Estimates only: a machine-learned model predicted what each named method would give, and no value below is a calculation or measurement. Some random noise has been added.

For the binding energy of the complex (neutral defects, > 0 is attractive) for a complex of a selenium dopant on an oxygen site and the titanium interstitial in alpha-aluminium oxide, the ML-HSE value is 0.1 eV.
For the complex formed when a single nitrogen interstitial joins the C2V cluster in diamond cubic Si (Fd-3m), the trap binding energy (last interstitial only, all species neutral, positive if trapped) at the ML-HSE level of theory is 3.2 eV.
Next is a substitutional boron atom at an interface site in the Ti<sub>3</sub>Pd<sub>5</sub>/Si(110) stack (remark: an idealized interface), where ML-r²SCAN puts the best-site segregation energy at -0.5 eV.
Checked the ML-r²SCAN relaxed adhesion energy (work per area to split the interface, minimized over which surface keeps the impurity) for the interface between Sb(0001) and TaN-terminated Ta<sub>2</sub>N(-12-11) containing a sheet density of 6.9e14 fluorine atoms per cm² (remark: not checked against measurements) and got 0.1 J/m2.
System: Ag on Sn's site next to interstitial Li in alpha-SnO (P4/nmm); functional: ML-HSE; complex binding energy for neutral pair from neutral constituents (> 0 is attractive): 1.9 eV.
ML-r²SCAN | an extra oxygen atom between lattice sites at the interface between ScNi<sub>2</sub>Ga (relaxed from COD 1523490) and Si(111) (remark: an idealized interface) | interface segregation energy (lowest-energy interface site minus semiconductor bulk site) | -1.2 eV
Modelling V_P–B_Ga in Ga1 P1 with ML-HSE, one finds that the binding energy (positive if they attract) (between neutral defects) is 0.3 eV.
Turning to a single zinc interstitial at the junction of TaB and Si(110) (remark: an idealized interface), the ML-r²SCAN minimum segregation energy (interface minus semiconductor interior, at the most favourable site) amounts to -1.9 eV.
Within the ML-HSE approximation, the interstitial trapping energy (energy before capture minus energy after, neutral charge states throughout) for the complex formed when one scandium atom in an interstitial position joins a vacant site bordered by two Be in substitutional positions in Si-I takes the value 4.0 eV.
